ML estimates for possibly hypothetical materials.

| crystal | functional | remark | result |
|---|---|---|---|
| InGaP (In content 50%)/InAlAs (In content 18.75%) interface, coherently strained to (001)-oriented GaAs0.375Sb0.625 | ML-HSE06 with spin–orbit coupling | this method failed a lab check | band offset VBM(In0.5Ga0.5P) − VBM(In0.1875Al0.8125As) 0.08 eV |
| Zn0.125Cd0.875S0.5Te0.5/GaAsSb (Sb content 93.75%) interface, coherently strained to (110)-oriented InP | ML-HSE06 with spin–orbit coupling | this method failed a lab check | band offset VBM(Zn0.125Cd0.875S0.5Te0.5) − VBM(GaAs0.0625Sb0.9375) -1.19 eV |
| InGaAs (In content 25%)/In0.6875Al0.25Ga0.0625As0.9375Sb0.0625 interface, coherently strained to (001)-oriented In0.875Al0.125As | ML-HSE06 with spin–orbit coupling | this method failed a lab check | band offset VBM(In0.25Ga0.75As) − VBM(In0.6875Al0.25Ga0.0625As0.9375Sb0.0625) 0.24 eV |
| AlGaSb (Al content 68.75%)/indium arsenide interface, coherently strained to (001)-oriented In0.625Al0.375As | ML-HSE06 with spin–orbit coupling | this method failed a lab check | band offset VBM(Al0.6875Ga0.3125Sb) − VBM(InAs) 0.43 eV |
| GaAs0.1875P0.8125/In0.8125Ga0.1875P0.5Sb0.5 on GaAs(110) | ML-HSE06 with spin–orbit coupling | this method failed a lab check | band offset VBM(GaAs0.1875P0.8125) − VBM(In0.8125Ga0.1875P0.5Sb0.5) -1.00 eV |
| cadmium telluride/ZnCdTe (Zn content 31.25%) interface, coherently strained to (001)-oriented CdTe | ML-HSE06 with spin–orbit coupling | this method failed a lab check | band offset VBM(CdTe) − VBM(Zn0.3125Cd0.6875Te) -0.07 eV |
| germanium/SiGe (Ge content 12.5%) interface, coherently strained to (001)-oriented In0.8125Al0.1875P | ML-HSE06 with spin–orbit coupling | this method failed a lab check | band offset VBM(Ge) − VBM(Si0.875Ge0.125) 0.48 eV |
| InGaAs (In content 37.5%)/Zn0.625Cd0.375S0.5625Se0.4375 interface, coherently strained to (001)-oriented GaAs | ML-HSE06 with spin–orbit coupling | this method failed a lab check | band offset VBM(In0.375Ga0.625As) − VBM(Zn0.625Cd0.375S0.5625Se0.4375) 1.28 eV |
| SiGe (Ge content 21.875%)/Al0.625Ga0.375As0.4375Sb0.5625 interface, coherently strained to (001)-oriented GaAs | ML-HSE06 with spin–orbit coupling | this method failed a lab check | band offset VBM(Si0.78125Ge0.21875) − VBM(Al0.625Ga0.375As0.4375Sb0.5625) -0.39 eV |
| InAs/In0.25Al0.75As0.4375P0.5625 on GaAs(001) | ML-HSE06 with spin–orbit coupling | this method failed a lab check | band offset VBM(InAs) − VBM(In0.25Al0.75As0.4375P0.5625) 0.96 eV |
| In0.1875Al0.625Ga0.1875As0.5P0.5/In0.375Al0.25Ga0.375As0.5625P0.4375 on Si0.75Ge0.25(001) | ML-HSE06 with spin–orbit coupling | this method failed a lab check | band offset VBM(In0.1875Al0.625Ga0.1875As0.5P0.5) − VBM(In0.375Al0.25Ga0.375As0.5625P0.4375) -0.31 eV |
| In0.0625Al0.125Ga0.8125N/In0.3125Al0.25Ga0.4375N interface, coherently strained to (10−10)-oriented GaN | ML-HSE06 with spin–orbit coupling | this method failed a lab check | band offset VBM(In0.0625Al0.125Ga0.8125N) − VBM(In0.3125Al0.25Ga0.4375N) -0.14 eV |